Estimates, from a fitted model

# ML-estimated band gap [eV]
K₂Cu(SO₄)₂ = 2.95
Mg₂GeS₄ = 3.15
Cd(BeAs)₂ = 0.96
Rb4TlSbCl12 = 2.92
SrZn₁.₉₂Mg₀.₀₈As₂ = 1.05
K₂BaW₂O₇.₉₇C₀.₀₃ = 4.75
Mn₀.₉₄Ba₀.₆₈Ge₀.₁₇Bi₁.₉₉S₅ = 1.12
Ca2LuTaO6 = 4.69
Rb₃Sn₃H₁₅N₁₀ = 3.03
SmScS₃ = 1.98
HfTl2Br6 = 3.56
monoclinic Au₀.₁₂Ga₁.₈₈O₃ (C2/m, monoclinic) = 4.03
K1.9Ag0.1Bi8Se13 = 0.55
Tl₀.₇Ag₀.₃GaTe₂ = 0.89
TlAl₅S₈ = 3.37
Ag0.04Ba0.96F2 = 5.54
Ba0.55La0.45FeO2.833 = 1.90
Cs₂Na₀.₇₅Li₀.₂₅ScCl₆ = 5.71
Rb₂Pt(BrO₃)₆ = 2.73
K₀.₀₂Rb₀.₉₈InS₂ = 3.24
Cu2SrWS6 = 1.86
Rb₂MnZr₂S₆ = 1.71
KCd₂BCl₂O₃ = 4.86
tetragonal CeSbSe₂S (P4/nmm, tetragonal) = 0.69
Na2ZnGeS4 = 3.22
BaSiS₃ = 4.06
Ce₆Al₂GeS₁₄ = 2.27
Si₀.₄Ge₀.₆O₂ = 6.32
Cd₄GeS₆Co₀.₀₀₄₈Zn₀.₀₀₀₂ = 2.51
Sr₃Sb₃ClO₁₀ = 3.79
ScMn₀.₀₄Al₀.₉₆ZnO₄ = 4.97
Zn0.9Mg0.1S (P63mc) = 3.69